Surrogate-model predictions (not first-principles results).

According to ML-HSEsol, Pb11CuSn4Se16 (P1) has a predicted electronic band gap of 0.10 eV.
At the ML-DFT-HSE06 level, Li$_{2}$Au$_{4}$TaVS$_{8}$ (P$\bar{4}$2m, No. 111) shows a predicted electronic band gap of 1.86 eV.
According to ML-DFT-HSE06, SrHo$_{4}$Si$_{3}$O$_{13}$ (P$\bar{3}$, No. 147) (remark: 4f levels left out) has a predicted electronic band gap of 6.59 eV.
At the ML-evGW0 level, Be3GaSi6As6N5 (P3m1) shows a predicted electronic band gap of 1.62 eV.
According to ML-DFT-HSE06, CaZnMn$_{3}$Ge$_{5}$O$_{15}$ (Cmce, No. 64) has a predicted electronic band gap of 2.64 eV.
According to ML-QSGW, Sr$_{4}$Pb$_{3}$Cu$_{2}$S$_{8}$ (C2/m, No. 12) has a predicted electronic band gap of 2.25 eV.
At the ML-HSE06+D3 level, Bi$_{3}$SeI$_{3}$O$_{2}$ (Fddd, No. 70) shows a predicted electronic band gap of 1.66 eV.
According to ML-DFT-HSE06, Ga$_{36}$IrB$_{11}$N$_{48}$ (P1, No. 1) has a predicted electronic band gap of 1.87 eV.
At the ML-DFT-HSE06 level, Eu3InPd6Pt7 (P4/m) shows a predicted electronic band gap of 0.00 eV.
According to ML-DFT-HSE06, C$_{10}$H$_{12}$N$_{2}$O$_{10}$Mn$_{2}$ (P2$_{1}$/c, No. 14) has a predicted electronic band gap of 3.47 eV.
According to ML-DFT-HSE06, Sr$_{2}$TmSc$_{4}$NbO$_{12}$ (Pc, No. 7) (remark: 4f levels left out) has a predicted electronic band gap of 5.01 eV.
According to ML-DFT-HSE06, CdV$_{4}$O$_{11}$ (C2/m, No. 12) has a predicted electronic band gap of 3.20 eV.
According to ML-DFT-HSE06, Bi$_{2}$Ga$_{4}$O$_{8}$(O$_{2}$) (P2$_{1}$/c, No. 14) has a predicted electronic band gap of 1.49 eV.
According to ML-QSGW, K$_{2}$Ca$_{3}$Se$_{6}$ (P$\bar{4}$m2, No. 115) has a predicted electronic band gap of 2.31 eV.
According to ML-DFT-HSE06, Zr3Re2Ga (P-3m1) has a predicted electronic band gap of 0.00 eV.
According to ML-DFT-HSE06, SrCuScTe$_{3}$ (Cmcm, No. 63) has a predicted electronic band gap of 0.89 eV.
At the ML-DFT-HSE06 level, Li2ZnPtO4 (P2/c) shows a predicted electronic band gap of 3.76 eV.
At the ML-DFT-HSE06 level, SrSc$_{2}$S$_{4}$ (Cmcm, No. 63) shows a predicted electronic band gap of 1.80 eV.
According to ML-DFT-HSE06, Ca$_{2}$ThHf$_{6}$O$_{16}$ (R$\bar{3}$, No. 148) has a predicted electronic band gap of 6.04 eV.
At the ML-HSE06+D3 level, Mo2O5(SeO4) (P-1) shows a predicted electronic band gap of 3.41 eV.
At the ML-evGW0 level, Re2O7 (P21/c) shows a predicted electronic band gap of 5.77 eV.
According to ML-DFT-HSE06, CaAs$_{2}$S$_{4}$ (P1, No. 1) has a predicted electronic band gap of 1.78 eV.
According to ML-DFT-HSE06, TbLu$_{3}$Br$_{6}$ (C2/m, No. 12) (remark: 4f levels left out) has a predicted electronic band gap of 1.08 eV.
According to ML-DD-r²SCANH with spin-orbit coupling, Y2P4S13 (C2/c) has a predicted electronic band gap of 3.74 eV.
At the ML-DFT-HSE06 level, Ba$_{2}$MnFeBiSbO$_{9}$ (P3, No. 143) shows a predicted electronic band gap of 2.47 eV.
According to ML-G0W0 with spin-orbit coupling, Bi2SrSnO6 (P21/c) has a predicted electronic band gap of 4.08 eV.
At the ML-DFT-HSE06 level, Ba$_{13}$Na$_{3}$Sc$_{3}$Os$_{6}$O$_{37}$ (P6$_{3}$/mmc, No. 194) shows a predicted electronic band gap of 0.63 eV.
According to ML-HSEsol, GaSi$_{3}$PS$_{6}$ (R3m, No. 160) has a predicted electronic band gap of 2.38 eV.
At the ML-DFT-HSE06 level, LiTl$_{2}$YCl$_{6}$ (P2$_{1}$/c, No. 14) shows a predicted electronic band gap of 5.19 eV.
At the ML-HSEsol level, YAc$_{3}$Si$_{3}$ (R3c, No. 161) shows a predicted electronic band gap of 0.06 eV.
According to ML-DFT-HSE06, Ti$_{16}$C$_{8}$BiAs$_{7}$ (P$\bar{6}$m2, No. 187) has a predicted electronic band gap of 0.00 eV.
According to ML-DFT-HSE06, SrCaCu$_{2}$Sb$_{2}$ (P$\bar{3}$m1, No. 164) has a predicted electronic band gap of 0.08 eV.